Estimated by a model fitted to DFT

ML-r²SCAN+rVV10 run on cubic ZrRh₃(100) grown on cubic HoTl(110) finished: work of separation = 3.93 J/m²
ML-r²SCAN+rVV10 run on Pt₃Sn(111)/scheelite-type PbWO₄(001) interface (remark: this method failed a lab check: a work of adhesion's change between two substrates) finished: work of separation = 0.71 J/m²
ML-r²SCAN+rVV10 run on tetragonal CaMoO₄(001) grown on cubic RbGeI₃(100) finished: work of separation = 0.27 J/m²
ML-r²SCAN+rVV10 run on Fd-3m MgCu2(111) on P-3m1 PtSe2(0001) finished: work of separation = 1.26 J/m²
ML-r²SCAN+rVV10 run on B2 YAg(100) grown on monoclinic NbTe₂(101̄) finished: work of separation = 1.84 J/m²
ML-r²SCAN+rVV10 run on CsCl-type TbZn(110) grown on cubic AgSbF₆(110) (remark: this method failed a lab check: work of separation) finished: work of separation = 4.06 J/m²
ML-r²SCAN+rVV10 run on orthorhombic YGe₃(010) grown on rhombohedral Sr₂NI(112̄0) (remark: this method failed a lab check: work of separation) finished: work of separation = 1.06 J/m²
ML-r²SCAN+rVV10 run on tetragonal TiGa₃(101) grown on monoclinic PrNbO₄(221̄) (remark: this method failed a lab check: work of separation) finished: work of separation = 1.31 J/m²
ML-r²SCAN+rVV10 run on R-3c NdAlO3(11-20) on P63mc AlN(11-20) finished: work of separation = 2.11 J/m²
ML-r²SCAN+rVV10 run on Os(0001)/Ti-terminated Mn5Si3-type Ti₅Si₃(0001) interface (remark: this method has passed no lab check, and failed one on pairs that react) finished: work of separation = 4.37 J/m²
ML-r²SCAN+rVV10 run on tetragonal Zr₃Te(110) grown on monoclinic Pd₇Se₂(001) finished: work of separation = 4.68 J/m²
ML-r²SCAN+rVV10 run on hexagonal Mn₅Ge₃(101̄0) grown on SiO₂(001) [I4̄2d] (remark: this method failed a lab check: work of separation) finished: work of separation = 1.59 J/m²
ML-r²SCAN+rVV10 run on R3m MoS2(0001) on P-3m1 ZrS2(0001) finished: work of separation = 0.28 J/m²
ML-r²SCAN+rVV10 run on orthorhombic CoB(001) grown on chalcopyrite MgGeP₂(100) (remark: this method failed a lab check: work of separation) finished: work of separation = 2.88 J/m²
ML-r²SCAN+rVV10 run on orthorhombic NiGe(101) grown on orthorhombic RbO(011) (remark: this method failed a lab check: work of separation) finished: work of separation = 0.59 J/m²
ML-r²SCAN+rVV10 run on rhombohedral Ni₃Se₂(112̄0) grown on tetragonal Cu₂HgSiTe₄(110) (remark: this method failed a lab check: work of separation) finished: work of separation = 1.27 J/m²